## Mg2HfZrN4 [P-1]
ML-r2SCAN meta-GGA results
mean electron mass: 0.4 m_e

## CsLiInCl6 [C2]
ML-r2SCAN+U+rVV10 results
mean electron mass: 17 m_e

## Ba4SrZn3Se4O4 [Cmcm]
ML-r2SCAN+rVV10 results
mean electron mass: 0.3 m_e

## ZnIn2TeS3 [P1]
ML-r2SCAN+rVV10 results
mean electron mass: 0.20 m_e

## CsCdBrCl2 [P4/mmm]
ML-r2SCAN+rVV10 results
mean electron mass: 0.27 m_e

## Cs2HgI2Br2 [P21/m]
ML-r2SCAN+rVV10 results
mean electron mass: 0.6 m_e

## TlAgTeBr6 [P312]
ML-r2SCAN+rVV10 results
mean electron mass: 0.9 m_e

## K3RbTe2O8 [P-3m1]
ML-r2SCAN meta-GGA results
mean electron mass: 0.6 m_e

## CsHgF3 [Pm-3m]
ML-r2SCAN meta-GGA results
mean electron mass: 0.4 m_e

## Tl2PuO4 [C2/m]
ML-r2SCAN+U results
mean electron mass: 4 m_e

## CsKNaCrH6 [Fm-3m]
ML-r2SCAN+U results
mean electron mass: 0.8 m_e

## RbNd(SeO4)2 [I222]
ML-r2SCAN meta-GGA results
mean electron mass: 0.6 m_e